Estimates, from a fitted model

compound | ML-estimated second-order elastic constant C11 [GPa]
MgRbK₃F₆: 69
RbCsCl₂ [Fm3̄m, No. 225]: 35.6
Zn₂₅In₂₁: 80
Sb₅.₉Te₁.₁Mo₃: 180
Gd₀.₉₇Y₀.₀₃: 67
Mn2.43Fe0.47Ca0.12Al1.98Ge3O11.95S0.05: 279
TlSrF₃: 74
Fe0.71Mn0.29: 179